Rough figures, taken from calculations and perturbed at random.

Evaluating the separation work for monoclinic ZrS₃(001) grown on loellingite FeAs₂(010) with approximate r2SCAN+rVV10 gives 0.77 J/m².
For Im-3m Li(110) on P-1 Mg2V2O7(001) (remark: this method failed a lab check: work of separation), the approximate r2SCAN+rVV10 separation work is about 2.70 J/m².
If approximate r2SCAN+rVV10 is used for delafossite PtCoO₂(011̄2) grown on Pu2C3-type Y₂C₃(110), the resulting separation work is 3.2 J/m².
Approximate r2SCAN+rVV10 | a Sb(0001)/AlN(112̄0) stack (remark: this method failed its lab check) | ideal work of separation (W_sep) | about 0.86 J/m²
For a system consisting of a Cu(001)/baddeleyite-type ZrO₂(111) stack (remark: this method failed a lab check: a work of adhesion's change between two substrates), the approximate r2SCAN+rVV10 ideal work of separation (W_sep) is 1.32 J/m².
Method: approximate r2SCAN+rVV10; property: ideal work of separation (W_sep); structure: a Ga(010)/LaScO₃(100) stack (remark: this method failed a lab check: a work of adhesion's change between two substrates); value: about 1.06 J/m².
Entry for B2 SmRh(110) grown on trigonal CaZn₂P₂(0001) (remark: this method failed a lab check: work of separation): approximate r2SCAN+rVV10 separation work = 1.5 J/m².
